formula & method & remark & average distance between bonded atoms [angstrom] \\
\hline
amorphous Zn–Hf–Sb–S (31 at.% Zn, 30 at.% Hf, 28 at.% Sb and 11 at.% S) & ML-r2SCAN+rVV10 & a learned potential made the glass & 2.784 \\